Surrogate-model predictions

baddeleyite-type HfO2, complex of arsenic at an oxygen site and a hafnium vacancy by ML-HSE06 → Fermi-level-dependent binding energy at the conduction band's bottom 0.35 eV